Source of all values: a machine-learned model estimating the named method's output, not calculations or measurements. Some random noise has been added.

For a single Be atom replacing Si at the YSi/SiGe (110) interface (remark: an idealized interface), the interfacial segregation energy (energy at the preferred interface site, taking the semiconductor interior as zero) at the surrogate r2SCAN level of theory is -0.7 eV.
We report the surrogate r2SCAN segregation energy (best interface site versus semiconductor bulk, negative values favour pile-up) for a substitutional As atom placed at the LaC2-on-Si (001) interface (remark: an idealized interface) as about -1.23 eV.
For the interface segregation energy for substitutional Se on the Ge site located at the Ge (001)/Gd3Si5 boundary (remark: an idealized interface), the surrogate r2SCAN value is -4.32 eV.
Property: segregation energy per dopant atom; system: the FeGe/Ge (001) heterointerface hosting an extra O atom between lattice sites (remark: an idealized interface); surrogate r2SCAN value: -1.21 eV.
For the TaSi2/Ge (111) heterointerface hosting a single Cu interstitial (remark: an idealized interface), the dopant segregation energy at the surrogate r2SCAN level of theory is -1.7 eV.
Based on surrogate r2SCAN, the dopant segregation energy (best interface site relative to the semiconductor interior, negative if the interface is preferred) for one Zr atom in an interstitial position at the interface of Sr on Si (111) (remark: an idealized interface) is estimated at about -2.8 eV.
